# A fitted model's guesses

crystal & space group & case & method & remark & result \\
\hline
AgTaS3 & Pnma & Na_i & an ML model of the study of a defect (r2SCAN, against HSE06's band edges) & further charges may be stable & energy of formation of the defect with the Fermi energy at the gap centre, in the growth limit that favours it 0.64 eV \\
Sm2Ga9Ni3Pd7Pt2 & Cmcm & - & ML-r2SCAN & - & shear modulus μ 48.3 GPa \\
Th(100) [Fm-3m] deposited on SnO2(100) [P42/mnm], lattice match 2 & - & - & ML-r2SCAN+rVV10 with HSE06 band edges & this method failed a lab check & Schottky barrier to the conduction band -0.68 eV \\
amorphous 25.8P2O5·40.3SnO2·34SiO2 & - & - & ML-r2SCAN+rVV10 & a learned potential made the glass & ΔEf -2.29 eV atom⁻¹ \\